Estimated by a model fitted to DFT

compound & space group & system & theory & result \\
\hline
cubic Y2O3 & Ia-3 & As occupying one Y site paired with In on the Y sublattice at nearest-neighbour distance & ML-predicted HSE06 & pair binding energy at total charge -3 0.28 eV \\
B3 AlAs & - & Hf on Al's site next to W on Al's site & estimated HSE06 & defect-pair binding energy for Hf_Al(0) + W_Al(-1) → Hf_Al–W_Al(-1) 0.57 eV \\
sapphire (Al2O3) & - & Sr atom occupying an Al site paired with a Co atom at an interstitial site & ML-estimated HSE06 & binding energy for E_F pinned at the conduction band's bottom 0.15 eV \\
4H-SiC & - & C at a site normally held by Si in the first coordination shell of Sb at a site normally held by C & ML-predicted HSE06 & binding energy (positive if they attract) (between neutral defects) 1.78 eV \\
diamond cubic Si & Fd-3m & nearest-neighbour configuration of Na at an interstitial site and the Te-on-Si substitution & ML-predicted HSE06 & complex binding energy, Te_Si(+2) + Na_i(+1) → Te_Si–Na_i(+3) -0.74 eV \\
wurtzite GaN & P63mc & complex of O replacing a N atom and substitutional Ti on the Ga sublattice & ML-estimated HSE06 & binding energy of the neutral pair 0.24 eV \\
HfZrO4 & Pc & complex of substitutional gallium on the zirconium sublattice and a Si_Hf substitution, an ordered alloy & surrogate HSE06 & binding energy (attraction positive) for Ga_Zr(-1) + Si_Hf(+1) → Ga_Zr–Si_Hf(0) 0.62 eV \\
anatase TiO2 & I41/amd & nearest-neighbor pair of lanthanum at a titanium site and an As_Ti substitution & ML-estimated HSE06 & binding energy of the pair in charge state +2 0.36 eV \\
2H-WSe2 & - & substitutional indium on the tungsten sublattice next to interstitial fluorine & estimated HSE06 & binding energy (attraction positive) for In_W(0) + F_i(-1) → In_W–F_i(-1) 0.22 eV \\
antiferrodistortive SrTiO3 & - & complex of a Ca_Ti substitution and interstitial Cr & estimated HSE06 & binding energy (positive if they attract) (Fermi level at mid-gap) 0.41 eV \\
quartz-type GeO2 & - & Mg at a Ge site next to P in place of one Ge atom & surrogate HSE06 & binding energy for Mg_Ge(-2) + P_Ge(+1) → Mg_Ge–P_Ge(-1) 1.91 eV \\
wurtzite BeO & - & C_O-Li_i complex & surrogate HSE06 & binding energy (positive if they attract) (between neutral defects) 6.18 eV \\
germanium & - & substitutional tellurium on the germanium sublattice beside gallium replacing a germanium atom & ML-estimated HSE06 & stabilization energy of the pair in Ga_Ge(-1) + Te_Ge(+2) → Ga_Ge–Te_Ge(+1) 0.83 eV \\
disilicon dinitride oxide (Si$_{2}$N$_{2}$O) & Cmc2$_{1}$ & defect pair of the vanadium interstitial and a Zr-on-Si substitution & estimated HSE06 & binding energy E$_{b}$ (Fermi level in the middle of the gap, energy released on pairing) 0.81 eV \\
zinc-blende GaAs & - & nearest-neighbor pair of antimony at a gallium site and a molybdenum atom occupying a gallium site & estimated HSE06 & energy lowering upon pairing, Mo_Ga(0) + Sb_Ga(+2) → Mo_Ga–Sb_Ga(+2) 0.09 eV \\
fluorite CaF2 & - & Si-on-Ca substitution next to substitutional O on the F site & ML-predicted HSE06 & pair binding energy at total charge -3 -0.12 eV \\
monoclinic HfO2 & - & Ni interstitial and Ca occupying one Hf site side by side & surrogate HSE06 & association energy for Ca_Hf(0) + Ni_i(+2) → Ca_Hf–Ni_i(+2) 1.02 eV \\
h-BN & P63/mmc & single N atom replacing B as a nearest neighbour of S substituting for N & ML-HSE06 & fixed-charge binding energy (q = +2) -0.45 eV \\
2H-AlN & - & interstitial C next to interstitial Cl & ML-predicted HSE06 & binding energy for E_F pinned at mid-gap 1.76 eV \\
m-ZrO2 & - & Ti_Zr-Ti_Zr pair & ML-HSE06 & binding energy of the pair in charge state -2 -0.11 eV \\
hafnon, HfSiO4 & - & As at a site normally held by Si as a nearest neighbour of the F_O substitutional defect & ML-HSE06 & binding energy of the -2 complex 1.23 eV \\
α-quartz SiO2 & P3221 & complex of niobium in place of one silicon atom and an extra, interstitial iron atom & ML-predicted HSE06 & pair binding energy for a Fermi level at the valence band's top -1.5 eV \\
diamond (C) & - & Bi_C-Li_i pair & surrogate HSE06 & binding energy (positive if they attract) (Bi_C(+1) + Li_i(+1) → Bi_C–Li_i(+2)) -0.31 eV \\
zinc-blende InP & - & interstitial H atom paired with substitutional C on the In site at nearest-neighbour distance & estimated HSE06 & binding energy (Fermi level at mid-gap) 1.02 eV \\